At the ML-r2SCAN+rVV10 with HSE06 band edges level, monolayer MoSSe (Se side down) on Sb(01-12) (remark: this method failed a lab check) shows an electron injection barrier of 0.71 eV. According to ML-r2SCAN+rVV10, bilayer HfTiSe (remark: this method failed a lab check) has a work of separation of 0.480 J m⁻². At the ML-r2SCAN with HSE06 band edges level, an Y dopant on a Si site in Ba3ZnSi2 [P21/c, No. 14] (at the allowed chemical potentials that minimize its formation energy) (remark: further charges may be stable) shows a formation energy (E_F = E_g/2) of 2.17 eV. At the ML-HSE06 + SOC level, the junction between AlxGa1−xAs (x = 0.875) and Si1−xGex (x = 0.3125) grown on GaAs(110) (remark: this method failed a lab check) shows a band offset VBM(Al0.875Ga0.125As) − VBM(Si0.6875Ge0.3125) of -0.64 eV. At the ML-r2SCAN+U level, CaCoF7 [P21/c] shows a hole eff. mass of 13.8 m_e. At the ML-r2SCAN+rVV10 level, cubic HoTl(111) grown on orthorhombic Pd3Te2(110) (remark: this method failed a lab check) shows a work of separation of 3.01 J m⁻². According to ML-HSE06, amorphous SiMgYON (28 at.% Si, 8.9 at.% Mg, 3.7 at.% Y, 37.4 at.% O and 22 at.% N) (remark: a learned potential made the glass) has a predicted electronic gap counting tail states of 4.42 eV. At the ML-r2SCAN level, Rb3Sm(PO4)2 [P21/m, No. 11] shows a conduction-band effective mass of 0.56 m_e. According to ML-r2SCAN+rVV10 with HSE06 band edges, Os(0001) on a SrF2(111) substrate has an electron injection barrier of 3.80 eV. At the ML-r2SCAN+rVV10 with HSE06 band edges level, NbC(100)/1L-WSi2N4 (remark: this method failed a lab check) shows an electron injection barrier of 0.48 eV. According to ML-r2SCAN+rVV10, amorphous titanium yttrium magnesium oxide (Ti0.54Y0.27Mg0.19O1.675) (remark: a learned potential made the glass) has a density ρ of 4.24 g/cm3. According to ML-r2SCAN, CZrO4 [P-1] (at 300 K) has a lattice thermal conductivity without isotope scattering of 4.4 W/mK.